Estimates, from a fitted model

Columns: ML-estimated highest phonon frequency [cm-1]; ML-estimated formation enthalpy [eV/atom]; ML-estimated tensile modulus [GPa]; ML-estimated modulus of rigidity [GPa]
RuCa₄N₄ (Pnma, No. 62) 820, -0.91, 110, 43
EuSrMo₂O₈ 903, -2.71, 90, 34
CuCsF₃ 518, -2.37, 44, 16
NiGa₂O₀.₂₄S₃.₇₆ (P3̄m1, No. 164) 524, -0.88, 66, 26
PbK₂SO₆ 1040, -1.67, 67, 27
LaTi2O6 832, -3.48, 180, 69
LaAsS₃ (P2₁/m, No. 11) 372, -1.36, 57, 23
Br2CdO6 839, -0.33, 38, 15